Within ML-r²SCAN, TaCuZn5 (P4/mmm) is found to have a longitudinal sound velocity of 4.68 km s⁻¹.